CaCo2Si2 (C2/m, No. 12); ML-DFT (r2SCAN); largest atomic moment 0.59 μB
Gd3SiAg3Pt8 (I4/mmm, No. 139); ML-DFT (r2SCAN); largest atomic moment 7.1 μB
CaNi3B4O10 (P-42_1m, No. 113); ML-r2SCAN+U; largest atomic moment 1.76 μB
Fe2GaCrO6 (Cm, No. 8); ML-r2SCAN+U; largest atomic moment 3.9 μB